Cu2Zn7Ni2 (C2/m)
functional: ML-DFT (r2SCAN)
CIELAB lightness L*: 80.6

Eu$_{7}$Ti$_{6}$In$_{7}$N$_{4}$ (Cmmm)
functional: ML-DFT (r2SCAN)
CIELAB lightness L*: 75.9

Nd$_{2}$MgIr$_{2}$ (P4/mbm)
functional: ML-DFT (r2SCAN)
CIELAB lightness L*: 80.4

Ru4Rh5Zn (I-42m)
functional: ML-DFT (r2SCAN)
CIELAB lightness L*: 89.9

Ti$_{24}$Zn$_{3}$NiMo$_{8}$ (P$\bar{6}$2m)
functional: ML-DFT (r2SCAN)
CIELAB lightness L*: 80.4

CaSnAgGa2 (I-4m2)
functional: ML-DFT (r2SCAN)
CIELAB lightness L*: 79.7

Mg$_{2}$Sn$_{9}$Ga (P4/mmm)
functional: ML-DFT (r2SCAN)
CIELAB lightness L*: 94.7

Ba2PtAu (Amm2)
functional: ML-DFT (r2SCAN)
CIELAB lightness L*: 70.1

Ti$_{10}$Tl$_{6}$N (P$\bar{3}$1m)
functional: ML-DFT (r2SCAN)
CIELAB lightness L*: 76.8

La2ZrMg (P4/mmm)
functional: ML-DFT (r2SCAN)
CIELAB lightness L*: 84.9

CuPtPSe$_{2}$ (Cmc2$_{1}$)
functional: ML-DFT (r2SCAN)
CIELAB lightness L*: 72.6

La$_{6}$AlSe$_{2}$S$_{3}$ (C2/m)
functional: ML-r2SCAN+rVV10
CIELAB lightness L*: 62.4

Hf$_{4}$SnC$_{2}$As (C2/c)
functional: ML-DFT (r2SCAN)
CIELAB lightness L*: 74.3

Ni$_{5}$CuSb$_{2}$ (I4/mmm)
functional: ML-DFT (r2SCAN)
CIELAB lightness L*: 79.1

Y$_{6}$Th$_{2}$B$_{2}$Mo$_{2}$N$_{3}$ (C2/m)
functional: ML-DFT (r2SCAN)
CIELAB lightness L*: 73.2

PdCu$_{2}$Zn$_{4}$ (P2$_{1}$)
functional: ML-DFT (r2SCAN)
CIELAB lightness L*: 86.3

Ta$_{2}$Pd$_{3}$ (Fdd2)
functional: ML-DFT (r2SCAN)
CIELAB lightness L*: 78.0

Zr$_{3}$TaWN$_{3}$ (P4/nmm)
functional: ML-DFT (r2SCAN)
CIELAB lightness L*: 76.6

YInNi$_{2}$Ge$_{2}$ (P1)
functional: ML-DFT (r2SCAN)
CIELAB lightness L*: 75.7

La$_{15}$Y$_{10}$In$_{5}$Ga$_{4}$Au$_{6}$ (P31m)
functional: ML-DFT (r2SCAN)
CIELAB lightness L*: 80.4

CaPb$_{2}$Pd$_{3}$ (P4/mmm)
functional: ML-DFT (r2SCAN)
CIELAB lightness L*: 79.6

Sr$_{2}$CaHf$_{3}$GaN$_{5}$ (P1)
functional: ML-DFT (r2SCAN)
CIELAB lightness L*: 62.9

VSrAu$_{4}$In$_{2}$ (R$\bar{3}$m)
functional: ML-DFT (r2SCAN)
CIELAB lightness L*: 80.7

YTiMnSi2 (Pmc21)
functional: ML-DFT (r2SCAN)
CIELAB lightness L*: 74.9